Estimates for ideal, clean interfaces

Within estimated r2SCAN+rVV10, Im-3m Nb(100) on P42/mcm AgTaF6(001) (remark: this method failed a lab check: work of separation) is found to have a work of separation of 1.8 J/m². Within estimated r2SCAN+rVV10, a film of TiAl (101) on TiSi-terminated Ti₅Si₃ (101̄1) (Mn5Si3 type) (remark: this method has passed no lab check, and failed one on pairs that react) is found to have a work of separation of 3.2 J/m². Within estimated r2SCAN+rVV10, Fm-3m CaSe(100) on P-3m1 Hf2N2S(0001) is found to have a work of separation of 0.7 J/m². Within estimated r2SCAN+rVV10, a Ta₄AlC₃ (0001)/AgScO₂ (0001) stack (remark: this method failed a lab check: work of separation) is found to have a work of separation of 2.5 J/m². Pnma NiSi(011) on Pm-3m ZrRu(111) was studied in estimated r2SCAN+rVV10, where its work of separation equals 4.7 J/m². P63/mmc PtSn(10-11) on Cmme Pb2OClF(111) was studied in estimated r2SCAN+rVV10 (remark: this method failed a lab check: work of separation), where its work of separation equals 0.9 J/m². Within estimated r2SCAN+rVV10, a hexagonal ZnS (0001)A/RbNdO₂ (0001) stack is found to have a work of separation of 0.4 J/m². Within estimated r2SCAN+rVV10, a LaPt₂ (111)/PtCoO₂ (0001) stack is found to have a work of separation of 5 J/m². Within estimated r2SCAN+rVV10, P63/mmc Ta3AlC2(0001) on Pm-3m ZrRh3(111) is found to have a work of separation of 5.3 J/m². Within estimated r2SCAN+rVV10, Fd-3m LuIr2(100) on R-3m Bi2GeTe4(0001) (remark: this method failed a lab check: work of separation) is found to have a work of separation of 2 J/m². Pnna GeAsSe(001) on P-421m AgYTe2(001) was studied in estimated r2SCAN+rVV10, where its work of separation equals 0.3 J/m². P4/mmm FePt(001) on R-3c Ni3C(10-14) was studied in estimated r2SCAN+rVV10, where its work of separation equals 4.4 J/m². Fm-3m Cu(100) on Cmcm TaB(001) was studied in estimated r2SCAN+rVV10, where its work of separation equals 3.7 J/m². a CuS₂ (110)/VB₂ (101̄1) stack was studied in estimated r2SCAN+rVV10, where its work of separation equals 2 J/m². a Ti₂InN (0001)/cubic TaN (100) stack was studied in estimated r2SCAN+rVV10, where its work of separation equals 4.1 J/m². Within estimated r2SCAN+rVV10, a NbRu (101)/BaPd (010) stack is found to have a work of separation of 1.9 J/m².